formula, symmetry, functional, remark, result
Ag2BiGa (21-31) surface, R-3m, ML-r2SCAN, -, surface energy 0.52 J/m^2
BL In2I5, -, ML-r²SCAN+rVV10, this method failed a lab check, work of adhesion 0.187 J/m^2
CuIn3Pd2Sc3, P-62m, ML-PBEsol+SOC, -, bulk resistivity at room temperature 36.5 μΩ-cm
AgMg(110) on K-ended KMgF3(001) (cubic perovskite structure), -, ML-r²SCAN+rVV10, this method failed a lab check, interfacial work of separation 0.32 J/m^2
crystalline WZrC2 on amorphous HfO2, -, ML-r2SCAN, a learned potential made the glass, rigid work of separation 1.85 J/m^2
Ga2Sb4SiZn, I-4, ML-r²SCAN+rVV10, -, G 35.1 GPa
Ta2W3Sn, P4/nmm, ML-r2SCAN, -, ΔEf 0.02 eV per atom
C3Cr2V2 (101) surface, C2/m, ML-r2SCAN, -, workfunction 4.26 eV